- Mg2O(CN2) in P-4m2: ML-r2SCAN+rVV10 shifted to the HSE06 gap Abbe number 39.4
- Ni3PdO8 in R-3m: ML-r2SCAN shifted to the HSE06 gap Abbe number 7.3
- K3Rb3Dy2Nb4O16 in P-1: ML-r2SCAN shifted to the HSE06 gap Abbe number 37.3
- SrAlSiN3 in P2_1: ML-r2SCAN shifted to the HSE06 gap Abbe number 36.1
- Na3SbS3 in I-43m: ML-r2SCAN shifted to the HSE06 gap Abbe number 9.4
- Rb9Li3Mg4Cl24 in P-1: ML-r2SCAN+U+rVV10 shifted to the HSE06 gap Abbe number 22.3
- BaKrF8 in P422: ML-r2SCAN+rVV10 shifted to the HSE06 gap Abbe number 12.1
- Tl6W2TeO18 in P3: ML-r2SCAN+rVV10 shifted to the HSE06 gap Abbe number 12.9
- MgSbO2Br in P21/m: ML-r2SCAN+rVV10 shifted to the HSE06 gap Abbe number 23.3
- Cs2LiCrH6 in P-3m1: ML-r2SCAN shifted to the HSE06 gap Abbe number 31.2
- Ca2Al2O5 in Pnma: ML-r2SCAN+U shifted to the HSE06 gap Abbe number 56.1
- SnF2 in Cc: ML-r2SCAN+rVV10 shifted to the HSE06 gap Abbe number 19.8
- Ca2Si7P14RuPb in P1: ML-r2SCAN shifted to the HSE06 gap + SOC Abbe number 8.4
- Y6CoGe2S14 in P3: ML-r2SCAN shifted to the HSE06 gap Abbe number 17.7
- C30H30N2O16La2 in P-1: ML-r2SCAN+rVV10 shifted to the HSE06 gap Abbe number 25.9
- Ac2H2KN5O2 in P2_1/c: ML-r2SCAN+rVV10 shifted to the HSE06 gap Abbe number 28.9